Surrogate-model predictions

[estimated r²SCAN+rVV10] Gd2BiO2(001)/TiAl(110) interface: work of separation = 2.97 J/m²
[estimated r²SCAN+rVV10] Pm-3m NiAl(110) on P42/mnm TaO2(100): work of separation = 1.3 J/m²
[estimated r²SCAN+rVV10] hexagonal La(0001)/MgAl2C2(0001) interface (remark: this method failed a lab check: work of separation): work of separation = 1.34 J/m²
[estimated r²SCAN+rVV10] Na(110)/MoB(112) (α-MoB structure) interface (remark: this method has passed no lab check, and failed one on pairs that react): work of separation = 1.47 J/m²
[estimated r²SCAN+rVV10] HfSi(001)/Sr2Si(100) interface (remark: this method failed a lab check: work of separation): work of separation = 1.17 J/m²
[estimated r²SCAN+rVV10] R32 Ni3S2(01-12) on I-42d CuGaSe2(103) (remark: this method failed a lab check: work of separation): work of separation = 1.59 J/m²
[estimated r²SCAN+rVV10] Pnma Pt2Ge3(100) on F-43m GaSb(110) (remark: this method failed a lab check: work of separation): work of separation = 1.63 J/m²
[estimated r²SCAN+rVV10] Al(111) on LaScO3(100) (orthorhombic perovskite structure) (remark: this method failed a lab check: a work of adhesion's change between two substrates): work of separation = 1.27 J/m²
[estimated r²SCAN+rVV10] TiB2(0001)/SmRh(100) interface: work of separation = 5.06 J/m²
[estimated r²SCAN+rVV10] CuCl(110)/Ta3N5(001) interface: work of separation = 1.32 J/m²
[estimated r²SCAN+rVV10] Al3Sc(111) on MgO(001) (rock salt structure) (remark: this method failed a lab check: a work of adhesion's change between two substrates): work of separation = 0.67 J/m²
[estimated r²SCAN+rVV10] β-W(111)/CoAl(111) interface: work of separation = 6.86 J/m²
[estimated r²SCAN+rVV10] CuGaSe2(110)/AlGaAs2(100) [zincblende (110)] interface: work of separation = 1.55 J/m²
[estimated r²SCAN+rVV10] Sc(0001)/TaN(10−10) (tungsten carbide structure) interface (remark: this method has passed no lab check, and failed one on pairs that react): work of separation = 3.92 J/m²
[estimated r²SCAN+rVV10] LiGa(111)/RbLaS2(10-11) interface (remark: this method failed a lab check: work of separation): work of separation = 0.55 J/m²
[estimated r²SCAN+rVV10] CuAu(101) on BN(0001) (layered boron nitride structure) (remark: this method failed its lab check): work of separation = 0.44 J/m²
[estimated r²SCAN+rVV10] Au(111)/Cr3C(011) interface: work of separation = 3.52 J/m²
[estimated r²SCAN+rVV10] AlAs(110)/AgGaTe2(101) interface: work of separation = 0.66 J/m²
[estimated r²SCAN+rVV10] Nb3B2(111)/KN3(112) interface (remark: this method failed a lab check: work of separation): work of separation = 1.14 J/m²
[estimated r²SCAN+rVV10] Zr2Ni(211)/CrB(010) interface: work of separation = 5.14 J/m²
[estimated r²SCAN+rVV10] Fe(110)/GaAs(110) interface (remark: this method failed a lab check: work of separation): work of separation = 2.27 J/m²
[estimated r²SCAN+rVV10] Sc5Si3(0001)/CuAu(110) interface: work of separation = 3.29 J/m²
[estimated r²SCAN+rVV10] W2B(101)/Cu(111) interface: work of separation = 3.77 J/m²
[estimated r²SCAN+rVV10] Ca(111) on WSi-ended W5Si3(110) (W5Si3 structure) (remark: this method has passed no lab check, and failed one on pairs that react): work of separation = 2.49 J/m²
[estimated r²SCAN+rVV10] Nb5N6(0001)/PrHg(111) interface: work of separation = 3.06 J/m²
[estimated r²SCAN+rVV10] Cu3Al(001)/BeS(110) interface (remark: this method failed a lab check: work of separation): work of separation = 0.74 J/m²
[estimated r²SCAN+rVV10] I4/mcm Hf2Ge(112) on P6/mmm FeSn(10-10): work of separation = 3 J/m²
[estimated r²SCAN+rVV10] Na(110)/ZnSnAs2(110) interface (remark: this method failed a lab check: work of separation): work of separation = 1.31 J/m²
[estimated r²SCAN+rVV10] Pa-3 RuTe2(100) on Fm-3m LiBr(110): work of separation = 0.31 J/m²
[estimated r²SCAN+rVV10] Tl(0001)/YVO4(100) (zircon structure) interface (remark: this method failed a lab check: a work of adhesion's change between two substrates): work of separation = 0.47 J/m²
[estimated r²SCAN+rVV10] WN(10-10)/Ca2ZnN2(001) interface (remark: this method failed a lab check: work of separation): work of separation = 0.96 J/m²
[estimated r²SCAN+rVV10] NbPd3(112)/CoPt(100) interface: work of separation = 4 J/m²